Properties predicted by machine learning.

With ML-r2SCAN+rVV10, we obtain for amorphous Ge55Mg28Ga12Sc5 oxide (remark: a learned potential made the glass) a modulus of elasticity of 89 GPa.
With ML-DFT (r2SCAN), we obtain for MoB on SiGe (110) an interfacial energy per unit area (γ_int) of 1.54 J/m².
With ML-r2SCAN+rVV10, we obtain for monoclinic Ca2ZnSbN [P21/m] (T = 300 K) a lattice thermal conductivity without isotope scattering of 3.4 W m-1 K-1.
With ML-DFT (r2SCAN), we obtain for MgIr2 on 6H-SiC (000-1) an interfacial energy per unit area (γ_int) of 0.92 J/m².
Calculations on hexagonal Ba4SeBr6 [P63mc] with ML-r2SCAN+rVV10 (remark: without LO-TO splitting) yield a top zone-centre optical mode of 156 cm⁻¹.
With ML-r2SCAN with HSE06's shift, we obtain for Se46Si33In21 glass (remark: a learned potential made the glass; this method failed a lab check) a predicted Tauc gap energy ET of 1.21 eV.
With an ML model of a learned potential, we obtain for Ga0.27Al0.05Sb0.28Se0.4 glass a mass per unit volume of 5.06 g/cm3.
Calculations on orthorhombic K2Bi2Ag6 [Immm] with ML-hybrid DFT (HSE06) yield a predicted band gap of 0.00 eV.
With ML-DFT (r2SCAN), we obtain for hexagonal ErMgPd(10-10) surface [P-62m] a γ_surf of 1.18 J/m².
Calculations on a LaAlO3 (01-12) [R-3c]/YTaO4 (010) [P2/c] junction with ML-r2SCAN+rVV10 (remark: this method failed a lab check) yield a work of separation of 1.38 J/m².
Calculations on Ge0.59Y0.23Sc0.18O1.795 glass with ML-DFT (r2SCAN) (remark: a learned potential made the glass) yield a predicted Eg (with band tails) of 3.85 eV.
With ML-DFT (r2SCAN), we obtain for a neutral O vacancy in CaPd3O4 [Pm-3n] (O-rich) a formation energy E_f of 3.33 eV.